Estimates, from a fitted model

Tl$_{0.3}$Li$_{1.7}$TeWSe$_6$: ML-estimated band gap = 1.13 eV
Ag$_{0.03}$Li$_{0.97}$GaZr$_2$Se$_6$: ML-estimated band gap = 1.45 eV
Zn$_{0.6}$Cd$_{0.4}$TeSb$_{0.01}$: ML-estimated band gap = 1.97 eV
orthorhombic GeS$_{0.9}$Se$_{0.1}$ (No. 62): ML-estimated band gap = 1.40 eV
Ba$_{2.3}$Ca$_{0.7}$Al$_3$P$_5$: ML-estimated band gap = 1.36 eV
Tb$_{0.6}$Gd$_{1.4}$S$_3$: ML-estimated band gap = 2.09 eV
Y0.3Al0.7Sb: ML-estimated band gap = 1.10 eV
Cs$_2$GeP$_2$: ML-estimated band gap = 1.80 eV